{"formula": "Ba₂Gd(BO₃)₂Cl", "sg": "P2₁/m", "xc": "ML-r²SCAN shifted to the HSE06 gap", "predicted onset above band gap [eV]": 0.427}
{"formula": "ScTiAl₂Ga₂Fe₃Rh₂", "sg": "Ibam", "xc": "ML-DFT (r2SCAN)", "predicted band gap with spin-orbit coupling [eV]": 0.00}
{"formula": "NbV3W2", "sg": "Cmmm", "xc": "ML-DFT (r2SCAN)", "elastic constant (C66) [GPa]": 29.2}
{"formula": "Y₃Pt₄Ge₂Si₂", "sg": "Immm", "xc": "ML-DFT (r2SCAN)", "unscreened plasma energy of free electrons [eV]": 3.43}